A fitted model's guesses for materials that may not exist (not simulated directly):

| Compound | Symmetry | System | Theory | Result |
|---|---|---|---|---|
| monoclinic K2 La6 N1 O1 | P2_1/m, No. 11 | - | ML-r²SCAN+rVV10 | elastic constant (C12) 13 GPa |
| triclinic Ca1 F3 Na1 | P-1, No. 2 | - | ML-r²SCAN shifted to the HSE06 gap | direct absorption at 589 nm 0 per μm |
| orthorhombic Pt2 Rh1 Ti5 W2 | Imm2, No. 44 | - | ML-DFT (r2SCAN) | estimated band gap with spin-orbit coupling 0.0 eV |
| monoclinic Ba1 Co2 O4 | P2_1/c, No. 14 | (100) surface | ML-DFT (r2SCAN) | estimated gap at face 1.1 eV |
| tetragonal Hf2 In1 N1 Th1 | P4/mmm, No. 123 | - | ML-DFT (r2SCAN) | wavelength (dip in reflectance) 689 nm |
| Mn3Fe4Mo6O24 | P-1 | - | ML-r²SCAN+U shifted to the HSE06 gap | onset of direct absorption at 1 per μm 1.7 eV |
| Ni2Zn2Ga | Imma | - | ML-DFT (r2SCAN) | elastic constant (C33) 222 GPa |
| orthorhombic As1 Li3 Na2 Ni2 O8 | Cmm2, No. 35 | - | ML-r²SCAN+U | largest atomic moment 1.3 μB |